formula & method & remark & interfacial work of separation [J/m2] \\
\hline
PbS(110)/InGaP$_{2}$(112) [zincblende (110)] & ML-r2SCAN+rVV10 & this method failed a lab check & 0.9 \\
CuAlS$_{2}$(110)/Pb$_{2}$ZrTiO$_{6}$(100) [perovskite (110)] & ML-r2SCAN+rVV10 & this method failed a lab check & 1.5 \\
TbHg(110)/InNbO$_{4}$(20$\bar{1}$) [C2/m], fit 3 & ML-r2SCAN+rVV10 & this method failed a lab check & 2.0 \\
InAs(110)/Sn(100) & ML-r2SCAN+rVV10 & this method failed a lab check & 0.8 \\